# ML estimates for possibly hypothetical materials (not calculations)

ML-r²SCAN+U run on Ce8Pt2SiO20 in C2/m finished: bulk elastic modulus = 177 GPa
ML-r²SCAN run on Ta4Ir9Cu3 in Pmm2 finished: bulk elastic modulus = 296 GPa
ML-r²SCAN run on Zr18SnC17 in P-31m finished: bulk elastic modulus = 208 GPa
ML-r²SCAN+rVV10 run on Rb2Sr5Ag3Te5F5 in P4/nmm finished: bulk elastic modulus = 44 GPa